A fitted model's guesses for materials that may not exist:

We ran ML-r2SCAN+rVV10 with HSE06 band edges on monolayer h-BN on IrTe2 (remark: this method failed a lab check) and found that its n-type Schottky barrier height is 3.79 eV.
When the cubic Pt(110)/cubic MgO(100) interface is calculated with ML-r2SCAN+rVV10 (remark: this method failed a lab check), the work of separation is 1.23 J/m2.
When a (100) slab of P1 Ru1 Ti1 [F-43m] is calculated with ML-r²SCAN, the surface energy is 1.62 J/m2.
We ran ML-r²SCAN on a-Ta15.9Si13.4Sc6.9O38.3N25.6 (remark: a learned potential made the glass) and found that its per-atom formation energy is -2.23 eV atom⁻¹.
When Nb and V on each other's sites in Ga1 Nb2 Ru1 V8 [P2_1] (charge: 0) is calculated with ML-r²SCAN, the energy cost of swapping two nearby atoms is 0.05 eV.
When amorphous silicon yttrium aluminum oxide (Si0.47Y0.35Al0.18O1.735) is calculated with ML-r2SCAN+rVV10 (remark: a learned potential made the glass), the energy of formation ΔEf is -3.34 eV atom⁻¹.
When a Cl substitutional on O (Cl(O)) in trilithium phosphate [Pmn2_1] (in the growth that favours it most) is calculated with ML-r2SCAN with HSE06 band edges (remark: further charges may be stable), the energy of defect formation with the Fermi level at the gap centre is 2.33 eV.
When Au1 F12 Gd1 Mg2 [P-1] (at 300 K) is calculated with ML-r²SCAN, the isotopically pure κph is 1.87 W/mK.